Rough figures, taken from calculations and perturbed at random

We ran approximate HSE06 on a single N atom replacing O directly beside a single Mg vacancy in rock-salt MgO (remark: N_O–v_Mg can rearrange into a lower defect) and found that its binding energy of the +1 complex is 3.73 eV.